# Learned estimates of DFT results for known or invented materials (not first-principles results)

Bi4 Mg1 Pt9 (space group No. 147) | ML-hybrid DFT (HSE06) | estimated band gap: 0.00 eV
Cu2 La1 Rh1 Te4 (space group No. 121) | ML-DD-r2SCANH with spin-orbit coupling | estimated band gap: 0.44 eV
Sr2MnTe3 (space group Cmcm) | ML-hybrid DFT (HSE06) | estimated band gap: 2.25 eV
O6 Pd1 Pt1 Ra4 (space group No. 71) | ML-hybrid DFT (HSE06) | estimated band gap: 1.68 eV
Ag2Al2Se3S (space group C2) | ML-DD-r2SCANH with spin-orbit coupling | estimated band gap: 2.99 eV
Na3ZrTeI5 (space group Cm) | ML-hybrid DFT (HSE06) | estimated band gap: 2.33 eV
Sr3[BPO4(OH)3]2·6H2O (space group No. 2) | ML-hybrid DFT (HSE06) | estimated band gap: 6.99 eV
Ca1 Ge1 O4 (space group No. 51) | ML-hybrid DFT (HSE06) | estimated band gap: 4.07 eV
Al2 P1 Sn2 Te8 Zn7 (space group No. 115) | ML-hybrid DFT (HSE06) | estimated band gap: 0.00 eV
Al1 Ca1 Ga1 S4 (space group No. 63) | ML-hybrid DFT (HSE06) | estimated band gap: 2.70 eV
Fe1 O2 Te1 (space group No. 1) | ML-hybrid DFT (HSE06) | estimated band gap: 0.77 eV
Fe2 Ga4 Hg3 Se12 (space group No. 121) | ML-hybrid DFT (HSE06) | estimated band gap: 1.72 eV